Approximate values from a learned model for possibly hypothetical materials (not first-principles results):

Th₄As₅S₃ [P4mm] by ML-r2SCAN → electron-phonon resistivity at 300 K 23.8 uOhm cm
PtTe₅ [Cmmm] by ML-r2SCAN → electron-phonon resistivity at 300 K 37.4 uOhm cm
La3NdS [Pm-3m] by ML-PBEsol → electron-phonon resistivity at 300 K 48 uOhm cm
Sr₆Mg₇Zn₈Ni₇ [Cmmm] by ML-r2SCAN → electron-phonon resistivity at 300 K 37.7 uOhm cm
Ga7Ni3Pt3 [Cmmm] by ML-r2SCAN → electron-phonon resistivity at 300 K 16.2 uOhm cm
MgZrCrPPd₁₉ [P4/mmm] by ML-PBEsol + SOC → electron-phonon resistivity at 300 K 38.2 uOhm cm
YRh4Si12 [Im-3] by ML-r2SCAN → electron-phonon resistivity at 300 K 113 uOhm cm
YCo₂Si₂ [I4/mmm] by ML-PBEsol → electron-phonon resistivity at 300 K 12.7 uOhm cm
LaTi2N3 [Immm] by ML-r2SCAN → electron-phonon resistivity at 300 K 41.6 uOhm cm
SrMg [Pm3̄m] by ML-r2SCAN → electron-phonon resistivity at 300 K 16.3 uOhm cm
MgPtIn [Pnma] by ML-r2SCAN → electron-phonon resistivity at 300 K 11.4 uOhm cm
Y₃Ga₂Ge₃ [I4cm] by ML-r2SCAN → electron-phonon resistivity at 300 K 75 uOhm cm
La₂ScAgO [P4/mmm] by ML-PBEsol → electron-phonon resistivity at 300 K 50 uOhm cm
Ti₅ZnB₈ [P6̄m2] by ML-r2SCAN → electron-phonon resistivity at 300 K 17.8 uOhm cm
LaMnGe3 [I4mm] by ML-r2SCAN → electron-phonon resistivity at 300 K 51 uOhm cm
Sc₅Ni₂Al₃ [Cmcm] by ML-r2SCAN → electron-phonon resistivity at 300 K 103 uOhm cm